Estimates, from a fitted model

For each compound: ML-estimated stiffness coefficient C13 [GPa]; ML-estimated shear modulus [GPa]; ML-estimated volume per atom [Å³]; ML-estimated formation energy [eV/at.]
Mn3N4 = 61, 57, 10.7, -0.13
CaIF = 13.9, 15.1, 25, -3.03
AlS = 11.1, 21.3, 21, -1.22
ScFe2B2N = 117, 123, 9.6, -0.81
Dy3ErIn15Ni3 = 58, 36.3, 22, -0.43
Tb3HfGa2 = 47.1, 36.5, 25, -0.57
HBSr2N2 = 40.4, 25.9, 16.3, -1.07
hexagonal BaN (P63/mmc) = 21.8, 17.2, 25, -0.63